Predictions of a model fitted to DFT for materials that may not exist

We ran ML-r2SCAN+rVV10 on Sn3Ga3Sc12Se14 (No. 221) and found that its bulk modulus divided by modulus of rigidity is 1.66.
We ran ML-r2SCAN+rVV10 on Y3ErSb6Rh4W2 (No. 119) and found that its bulk modulus divided by modulus of rigidity is 2.40.
We ran ML-r2SCAN+rVV10 on HfTe (Cm) and found that its bulk modulus divided by modulus of rigidity is 1.66.
When Pa2Ag5S6 (No. 162) is calculated with ML-DFT-r2SCAN, the bulk modulus divided by modulus of rigidity is 4.37.
We ran ML-DFT-r2SCAN on Ti4C2AsS (No. 187) and found that its bulk modulus divided by modulus of rigidity is 1.50.
When P2Te (No. 12) is calculated with ML-r2SCAN+rVV10, the bulk modulus divided by modulus of rigidity is 1.98.
We ran ML-DFT-r2SCAN on Ba2Zn5In (Cmcm) and found that its bulk modulus divided by modulus of rigidity is 2.46.
When BaAgAuIn (R3m) is calculated with ML-DFT-r2SCAN, the bulk modulus divided by modulus of rigidity is 2.45.